Surrogate-model predictions

Calculations on the ScNi$_{2}$ (100)/TiSi (110) interface with ML-estimated r²SCAN+rVV10 yield a work of separation W$_{sep}$ of 3.38 J/m^2.
With ML-estimated r²SCAN+rVV10, we obtain for Mg (0001)/W$_{2}$B (101) (remark: this method has passed no lab check, and failed one on pairs that react) a work of separation W$_{sep}$ of 2.81 J/m^2.
Calculations on the ScPt$_{3}$ (100)/AgCl (110) interface with ML-estimated r²SCAN+rVV10 (remark: this method failed a lab check: work of separation) yield a work of separation W$_{sep}$ of 1.92 J/m^2.
Calculations on P6/mmm BaAg5(0001) on Pm-3m Ti3AlN(111) with ML-estimated r²SCAN+rVV10 yield a work of separation W$_{sep}$ of 2.65 J/m^2.